Surrogate-model predictions

Task: estimate the estimated HSE result for an interstitial K atom paired with a S atom occupying a N lattice site in wurtzite gallium(III) nitride (P63mc).
Answer: binding energy (positive if they attract) (between neutral defects) -0.45 eV

Task: estimate the ML-HSE result for a Sr atom occupying a Hf lattice site paired with an Ag atom occupying a Hf lattice site in polar orthorhombic hafnium dioxide (Pca21).
Answer: binding energy (positive if they attract) (Ag_Hf(-1) + Sr_Hf(-2) → Ag_Hf–Sr_Hf(-3)) 0.37 eV

Q: What does ML-predicted HSE give for an interstitial Mn atom paired with an interstitial H atom in θ-aluminium oxide (C2/m)?
A: The binding energy (positive if they attract) (H_i(+1) + Mn_i(0) → H_i–Mn_i(+1)) is 0.98 eV.

Task: estimate the surrogate HSE result for a substitutional P impurity paired with a substitutional Ge impurity in elemental silicon-I.
Answer: binding energy (positive if they attract) (Fermi level at mid-gap) -0.01 eV

Q: What does ML-predicted HSE give for interstitial N paired with a C atom occupying an Al lattice site in wurtzite aluminium nitride?
A: The binding energy (positive if they attract) (C_Al(+1) + N_i(+2) → C_Al–N_i(+3)) is 1.44 eV.